These calculated values have been blurred a little, so none is exact

Compound	Symmetry	System	Method	Remark	Result
wurtzite GaN	P63mc	germanium replacing a gallium atom next to manganese in place of one gallium atom	approximate HSE06	-	pair binding energy at total charge +1 0.41 eV
wurtzite ZnO	P63mc	Mg-on-Zn substitution adjacent to an interstitial Zn atom	approximate HSE06	Mg_Zn–Zn_i(+2) has rearranged away from the named sites	E_B (neutral) -0.5 eV
2H-WSe2	P63/mmc	N occupying one Se site as a nearest neighbour of the Se monovacancy	approximate HSE06	-	neutral binding energy 0.99 eV
c-Si	-	complex of S occupying one Si site and C substituting for Si at nearest-neighbour separation	approximate HSE06	-	defect-pair binding energy for C_Si(0) + S_Si(0) → C_Si–S_Si(0) 1.4 eV
zinc-blende ZnTe	-	single Zn vacancy and a vacancy left by a missing Zn atom on neighbouring sites	approximate HSE06	v_Zn–v_Zn can rearrange into a lower defect	fixed-charge binding energy (q = -3) -0.26 eV
monoclinic HfO2	P21/c	La on the Hf sublattice directly beside Sn occupying one Hf site	approximate HSE06	-	binding energy for E_F pinned at mid-gap 0.15 eV
zinc-blende GaSb	-	Si on Sb's site next to a vacancy of Sb	approximate HSE06	Si_Sb–v_Sb can rearrange into a lower defect; v_Sb can rearrange into a lower defect	pair binding energy for a Fermi level at mid-gap 0.42 eV
Hf0.5Zr0.5O2 in hafnia's polar orthorhombic form, with Hf and Zr in alternate (001) planes	-	C on O's site next to Ti on Hf's site	approximate HSE06	some electrons of C_O–Ti_Hf(-3) may be the host's own	fixed-charge binding energy (q = -3) -0.49 eV
α-quartz SiO2	-	V_O-V_Si complex	approximate HSE06	-	binding energy (positive if they attract) (v_O(0) + v_Si(-1) → v_O–v_Si(-1)) 5.37 eV
wurtzite AlN	P63mc	1NN complex of Y on the Al sublattice with a vacancy on the Al sublattice	approximate HSE06	Y_Al–v_Al can rearrange into a lower defect; v_Al can rearrange into a lower defect	binding energy in the neutral charge state 0.12 eV
diamond-cubic Ge	Fd-3m	Ga_Ge-Li_i pair	approximate HSE06	-	binding energy (positive if they attract) (Fermi level at the conduction band's bottom) 0.5 eV
monoclinic ZrO2	P21/c	Cl_O-V_O complex	approximate HSE06	-	binding energy for Cl_O(+1) + v_O(+2) → Cl_O–v_O(+3) 0.34 eV